Formula  Symmetry  Method  Result
La2FeCrO6  P-1  ML-HSE  electronic permittivity 5.2
Ti2VO2N3  Cmcm  ML-r²SCAN  electronic permittivity by r2SCAN 11
Cs2NaVF6  R-3m  ML-HSE  electronic permittivity 2.2
Cs4Ga4Br3Cl9  P-1  ML-r²SCAN  electronic permittivity by r2SCAN 2.8
Ca2Ni(SiO3)3  P31c  ML-r²SCAN  electronic permittivity by r2SCAN 3.0
Ba5HgTa24O66  P321  ML-HSE06, on the structure from r2SCAN+U  electronic permittivity 4.3
Zn2CdHgSe2S2  C2/c  ML-r²SCAN  electronic permittivity by r2SCAN 6.9
Sr2ZnTeO6  P-1  ML-HSE  electronic permittivity 3.7
La4Zr3O12  P1  ML-HSE  electronic permittivity 4.1
CuBa3OsO6  R-3c  ML-r2SCAN and HSE06  electronic permittivity 4.7
CaBiGaB2O7  Cmm2  ML-HSE  electronic permittivity 3.8
potassium metastannate (K2SnO3)  Cmc2_1  ML-r²SCAN  electronic permittivity 2.9